Estimates, from a fitted model

For each compound: ML-estimated Debye temperature [K]; ML-estimated bulk modulus [GPa]; ML-estimated highest zone-center phonon frequency [cm-1]; ML-estimated mean atomic volume [Å³]; ML-estimated shear modulus [gigapascals]
Lu₂Ga₈Fe, 295, 90, 262, 17.45, 49
MgZnTe2, 207, 43, 265, 30.5, 17
Eu(MnSn)₆, 291, 62, 244, 19.07, 44
Ca₂CdNSb, 311, 62, 442, 22.1, 41
LiTaNiO₄, 465, 140, 847, 10.44, 70
Ag2.55K0.45NbO6Pb2, 216, 60, 726, 16.54, 23
Fe₇Pd₃, 341, 140, 270, 13.41, 57
La₀.₂Y₀.₈MnC, 386, 110, 616, 15.52, 59
CrAgTe₂, 143, 46, 230, 25.0, 18
Sr₂CaAs₂, 242, 38, 191, 31.0, 22
CeZn₂₀Ir₂ (Fd3̄m), 307, 100, 271, 15.42, 51
Ga₂Rh, 356, 140, 263, 15.05, 66
SrRuSe₃, 211, 69, 243, 22.4, 23
Sc₅Os₄, 307, 170, 314, 17.58, 63
DyMg2.95Cd0.05, 308, 45, 250, 24.5, 26
ZrTiPN₃, 667, 220, 737, 10.91, 130
In4BrTa, 166, 48, 200, 25.0, 22
YbCo₄Ag, 291, 130, 286, 14.53, 47
YMo₂Pb, 252, 120, 238, 20.3, 50
K0.51Ba0.49SbO3, 470, 130, 762, 14.37, 71
Ce₆Ni₆C, 195, 72, 364, 19.73, 22
VFe0.855Cu0.095Sb, 332, 110, 294, 16.46, 54
HoGe₃H, 282, 80, 709, 17.18, 40
NiV₂, 437, 200, 337, 12.85, 70
SrRhAl₄Ge₂, 370, 80, 377, 19.33, 49
Ni₀.₈₅V₂Se₃.₈O₀.₂, 272, 80, 351, 17.61, 38
Ir0.84Au0.06Fe0.005Os0.095, 351, 320, 218, 14.35, 180
NaCa3O4, 604, 100, 418, 13.54, 67
Nb₄BNi, 445, 220, 488, 14.72, 110
LaBiIrO, 193, 100, 428, 21.3, 34
AgAsRuO, 229, 110, 565, 15.51, 35
La₀.₀₅Nd₀.₉₅B₂Rh₃, 482, 210, 568, 13.39, 100